| crystal | space group | functional | estimated band-gap energy [eV] |
|---|---|---|---|
| FeMnPo2 | Pccm, orthorhombic | ML-r2SCAN | 0.5 |
| Pa2Se4Cl | Ima2, orthorhombic | ML-r2SCAN+rVV10 | 0.0 |
| intermetallic NbCo7 | P4/mmm, tetragonal | ML-r2SCAN | 0.0 |
| intermetallic Gd2RhIr | Fm-3m, cubic | ML-r2SCAN | 0.0 |